Sr4ZnO5 (strontium zinc oxide) (P2_1)
functional: ML-r²SCAN
mean lattice thermal conductivity with one isotope of each element at 300 K by the Boltzmann equation in r2SCAN: 2.41 W/(m K)

K3MgCo2F12 (P-4m2)
functional: ML-r²SCAN+U
hole mass: 12.0 m_e